MgTiSnO10As2 (Pm) by ML-r²SCAN+rVV10 => estimated band gap 3.3 eV
ScRh3 on GaP(110) by ML-r²SCAN with HSE06 band edges (remark: this method failed a lab check) => electron barrier 1.2 eV
NiW3 (P4/nmm), neutral vacancy on the W sublattice, W-rich conditions by ML-DFT (r2SCAN) => defect formation energy 3.1 eV
InGaAs2(110)/Nb3Pb interface by ML-DFT (r2SCAN) => interface energy 0.4 J/m²